A fitted model's guesses for real and hypothetical materials.

We ran ML-r2SCAN on Ba6MgCdGa8O20 [P-3m1] and found that its maximum IR mode intensity is 3817 km/mol.

We ran ML-r2SCAN on AgAlS4Zn2 [I-4] and found that its maximum IR mode intensity is 861 km/mol.

We ran ML-r2SCAN on Ag2F6Nb [P21/c] and found that its maximum IR mode intensity is 641 km/mol.

We ran ML-r2SCAN on Sr2GeO4 [Pnma] and found that its maximum IR mode intensity is 626 km/mol.

When MgMnO6Sc2 [R3] is calculated with ML-r2SCAN+U and HSE06, the maximum IR mode intensity is 2825 km/mol.

When B6BiCrO18Sr6 [R-3] is calculated with ML-r2SCAN+U and HSE06, the maximum IR mode intensity is 7454 km/mol.

When BLi2O7RbSrW [P1] is calculated with ML-r2SCAN, the maximum IR mode intensity is 1355 km/mol.

When Ag2Al2Ca3SrTe8 [P-1] is calculated with ML-r2SCAN+rVV10 and r2SCAN, the maximum IR mode intensity is 556 km/mol.

When Li2ReH9 [P-62m] is calculated with ML-r2SCAN, the maximum IR mode intensity is 1491 km/mol.

We ran ML-r2SCAN on GaGeNbO6 [I-4] and found that its maximum IR mode intensity is 2923 km/mol.

We ran ML-r2SCAN+U and HSE06 on O9Sb2Sr3V [P-1] and found that its maximum IR mode intensity is 1691 km/mol.

We ran ML-r2SCAN+rVV10 and r2SCAN on K2O [R-3m] and found that its maximum IR mode intensity is 656 km/mol.